{"compound": "RbTlGe2Te3", "space_group": "P213", "system": "(110) surface, from the bulk band edges", "method": "ML-HSE06", "ionization energy [eV]": 4.72}
{"compound": "Ba3PtC", "space_group": "P2_1/m, No. 11", "method": "ML-r2SCAN+rVV10", "estimated band gap [eV]": 0.00}
{"compound": "CdNpF6", "space_group": "Fm-3m, No. 225", "system": "(100) surface, from the bulk band edges", "method": "ML-HSE06", "ionization energy [eV]": 8.79}
{"compound": "Sr2Cu2CoGaO7", "space_group": "Ima2", "method": "ML-r2SCAN+U", "mean electron mass [m_e]": 2.9}
{"compound": "amorphous 30.8Al2O3-23.1Y2O3-46.2SiO2 (mol%)", "method": "ML-r2SCAN+rVV10", "remark": "a learned potential made the glass", "formation energy [eV/atom]": -3.35}
{"compound": "ZnO(000-1) contacted by ScGa", "method": "ML-r2SCAN with HSE06 band edges", "remark": "this method failed a lab check", "electron barrier [eV]": -0.16}
{"compound": "1L-GaS supported on Ag(110)", "method": "ML-r2SCAN+rVV10", "unrelaxed work of separation [J/m²]": 0.50}
{"compound": "Fe(110) on SrF2(111) (fluorite structure)", "method": "ML-r2SCAN+rVV10 with HSE06 band edges", "electron barrier [eV]": 3.06}
{"compound": "CoCd2GaTe4", "space_group": "I-42m", "system": "(102) surface", "method": "ML-r2SCAN+rVV10", "ionization energy [eV]": 5.12}
{"compound": "3C-SiC(110) contacted by Ni3Ge", "method": "ML-r2SCAN with HSE06 band edges", "remark": "this method failed a lab check", "electron barrier [eV]": 0.65}
{"compound": "TiAs3O8", "space_group": "P1, No. 1", "method": "ML-r²SCAN", "energy of formation [eV/atom]": -1.73}
{"compound": "VAcO4", "space_group": "Cmcm, No. 63", "system": "(133) surface, from the bulk band edges", "method": "ML-HSE06", "ionization energy [eV]": 8.13}
{"compound": "ordered Al0.5Ga0.5P", "space_group": "P-4m2, No. 115", "system": "antisite P on the Al sublattice (P_Al)", "method": "ML-r2SCAN with HSE06 band edges", "remark": "further charges may be stable", "transition level above valence band (+1/0) [eV]": 1.44}
{"compound": "TeO3", "space_group": "P4/nmm, No. 129", "method": "ML-r2SCAN+rVV10", "shear modulus [GPa]": 88}
{"compound": "SrMo2O6", "space_group": "C2/m, No. 12", "method": "ML-r2SCANh", "remark": "without LO-TO splitting", "top optical phonon [cm-1]": 796}
{"compound": "RuTeS", "space_group": "P3, No. 143", "method": "ML-r²SCAN", "mean electron mass [m_e]": 0.45}
{"compound": "Li3Sc3ZrSe8", "space_group": "R-3m", "method": "ML-r²SCAN", "energy of formation [eV/atom]": -1.77}
{"compound": "I4/mcm AgAuF4(110)/I4/mmm Sr4As2O(001) interface", "method": "ML-r2SCAN+rVV10", "remark": "this method failed a lab check", "work of separation [J/m²]": 2.19}
{"compound": "AgInTe", "space_group": "P2_13, No. 198", "method": "ML-r²SCAN", "energy of formation [eV/atom]": -0.16}
{"compound": "Ba2Hf3O8", "space_group": "C2/m", "method": "ML-r2SCAN, without spin-orbit coupling, over all directions", "mean electron mass [m_e]": 0.87}
{"compound": "Ir2VTe2", "space_group": "Pnma, No. 62", "method": "ML-r2SCAN+rVV10", "energy of formation [eV/atom]": -0.28}
{"compound": "LaB12", "space_group": "Fm-3m, No. 225", "method": "ML-r²SCAN", "energy of formation [eV/atom]": -0.23}
{"compound": "amorphous B81La19 oxynitride with 42% N", "method": "ML-r2SCAN+rVV10", "remark": "a learned potential made the glass", "Young's modulus [GPa]": 77}
{"compound": "CsAgCdSe2", "space_group": "Cmme, No. 67", "method": "ML-r2SCAN+rVV10", "mean electron mass [m_e]": 0.33}
{"compound": "bilayer CrSe3", "method": "ML-r2SCAN+rVV10", "remark": "this method failed a lab check", "work of separation [J/m²]": 0.367}
{"compound": "amorphous Ge30S17Se20Te33", "method": "ML-r²SCAN", "remark": "a learned potential made the glass", "static dielectric constant": 13.6}
{"compound": "monolayer BiOCl on Au(100)", "method": "ML-r2SCAN+rVV10", "unrelaxed work of separation [J/m²]": 0.40}
{"compound": "Sr2Ga2Te5", "space_group": "Pnma, No. 62", "method": "ML-r²SCAN", "electronic permittivity by r2SCAN": 8.1}
{"compound": "AgIBr4", "space_group": "C2/c, No. 15", "method": "ML-r2SCAN+rVV10", "energy of formation [eV/atom]": -0.21}
{"compound": "amorphous Si0.47Sr0.39Mg0.14O1.015N0.303", "method": "an ML model of a learned potential", "density [g/cm³]": 3.54}
{"compound": "Cu3NiS4", "space_group": "I-42m, No. 121", "method": "ML-r2SCAN+rVV10", "estimated band gap [eV]": 0.00}
{"compound": "P6_3/m Si3N4(0001)/P6_3/mcm Sc5Si3(10-10) interface", "method": "ML-r2SCAN+rVV10", "remark": "this method failed a lab check", "work of separation [J/m²]": 3.77}